Properties predicted by machine learning for materials that may not exist (not simulated directly)

When KRbLiSb in R-3m is calculated with ML-r²SCAN+rVV10, the K0 is 14.9 GPa.
When Zn2Co3Hg2Pt3Se4 in R-3m is calculated with ML-DFT (r2SCAN), the K0 is 67 GPa.